ML estimates for materials that may not exist (not first-principles results).

We ran ML-r2SCAN with hybrid band edges on single-layer WSe₂ covered by a-Nb₀.₉Be₀.₁O₂.₀₁N₀.₂₂ (remark: a learned potential made the glass; this method failed a lab check) and found that its electron barrier is -0.53 eV.
When GaN covered by a-GaYO₃ is calculated with ML-r2SCAN with hybrid band edges (remark: a learned potential made the glass; this method failed a lab check), the electron barrier is 0.98 eV.
When GaN covered by a-Ga₀.₉Zn₀.₁O₁.₄₅ is calculated with ML-r2SCAN with hybrid band edges (remark: a learned potential made the glass; this method failed a lab check), the electron barrier is 0.30 eV.
We ran ML-r2SCAN with hybrid band edges on GaN covered by a-P₀.₆Hf₀.₄O₂.₃ (remark: a learned potential made the glass; this method failed a lab check) and found that its electron barrier is 3.71 eV.
When GaN covered by a-B₀.₇Hf₀.₃O₁.₄₁N₀.₁₆ is calculated with ML-r2SCAN with hybrid band edges (remark: a learned potential made the glass; this method failed a lab check), the electron barrier is 3.21 eV.
When GaN covered by a-Tb₀.₉Ta₀.₁O₁.₆ is calculated with ML-r2SCAN with hybrid band edges (remark: a learned potential made the glass; this method failed a lab check; 4f levels left out), the electron barrier is 1.45 eV.
We ran ML-r2SCAN with hybrid band edges on amorphous Be0.8Ta0.2O1.11N0.12 on 4H-SiC (remark: a learned potential made the glass; this method failed a lab check) and found that its electron barrier is 0.79 eV.
We ran ML-r2SCAN with hybrid band edges on Si covered by a-Y₀.₇La₀.₃O₁.₀₉P₀.₂₇ (remark: a learned potential made the glass; this method failed a lab check) and found that its electron barrier is 1.40 eV.
When Si covered by a-Ti₀.₉Ba₀.₁S₁.₆₃N₀.₁₈ is calculated with ML-r2SCAN with hybrid band edges (remark: a learned potential made the glass; this method failed a lab check), the electron barrier is 0.51 eV.
When 4H-SiC covered by a-Dy₀.₉Si₀.₁O₁.₅₅ is calculated with ML-r2SCAN with hybrid band edges (remark: a learned potential made the glass; this method failed a lab check; 4f levels left out), the electron barrier is 0.23 eV.
When single-layer MoSe₂ covered by a-Nb₀.₉Al₀.₁O₂.₄ is calculated with ML-r2SCAN with hybrid band edges (remark: a learned potential made the glass; this method failed a lab check), the electron barrier is -0.07 eV.
When In₂AsP covered by a-HfO₂ is calculated with ML-r2SCAN with hybrid band edges (remark: a learned potential made the glass; this method failed a lab check), the electron barrier is 3.02 eV.
When 4H-SiC covered by a-Hf₀.₇Ge₀.₃O₂ is calculated with ML-r2SCAN with hybrid band edges (remark: a learned potential made the glass; this method failed a lab check), the electron barrier is 0.83 eV.
We ran ML-r2SCAN with hybrid band edges on 4H-SiC covered by a-Ga₀.₈Ti₀.₂O₁.₆ (remark: a learned potential made the glass; this method failed a lab check) and found that its electron barrier is -0.31 eV.
We ran ML-r2SCAN with hybrid band edges on single-layer MoS₂ covered by a-Er₀.₇Si₀.₃O₁.₆₅ (remark: a learned potential made the glass; this method failed a lab check; 4f levels left out) and found that its electron barrier is 3.23 eV.
We ran ML-r2SCAN with hybrid band edges on InAs covered by a-La₀.₈Tm₀.₂O₁.₀₉N₀.₂₇ (remark: a learned potential made the glass; this method failed a lab check; 4f levels left out) and found that its electron barrier is 2.49 eV.
When single-layer MoSe₂ covered by a-Ga₀.₈Mg₀.₂O₁.₄ is calculated with ML-r2SCAN with hybrid band edges (remark: a learned potential made the glass; this method failed a lab check), the electron barrier is 0.31 eV.
When 3C-SiC covered by a-ZrO₁.₇₁P₀.₁₉ is calculated with ML-r2SCAN with hybrid band edges (remark: a learned potential made the glass; this method failed a lab check), the electron barrier is 1.94 eV.
When GaN covered by a-Ti₀.₆La₀.₄O₁.₃₁N₀.₃₃ is calculated with ML-r2SCAN with hybrid band edges (remark: a learned potential made the glass; this method failed a lab check), the electron barrier is 0.86 eV.
When GaN covered by a-Zr₀.₇Nb₀.₃O₂.₁₅ is calculated with ML-r2SCAN with hybrid band edges (remark: a learned potential made the glass; this method failed a lab check), the electron barrier is 0.98 eV.
We ran ML-r2SCAN with hybrid band edges on 3C-SiC covered by a-Nb₀.₆Ga₀.₄O₂.₁ (remark: a learned potential made the glass; this method failed a lab check) and found that its electron barrier is 0.97 eV.
We ran ML-r2SCAN with hybrid band edges on InP covered by a-Zr₀.₈Dy₀.₂O₁.₉ (remark: a learned potential made the glass; this method failed a lab check; 4f levels left out) and found that its electron barrier is 2.19 eV.
When amorphous Ti1O1.45N0.36 on Ge is calculated with ML-r2SCAN with hybrid band edges (remark: a learned potential made the glass; this method failed a lab check), the electron barrier is 0.79 eV.
We ran ML-r2SCAN with hybrid band edges on GaN covered by a-Si₀.₈Zr₀.₂O₂ (remark: a learned potential made the glass; this method failed a lab check) and found that its electron barrier is 3.50 eV.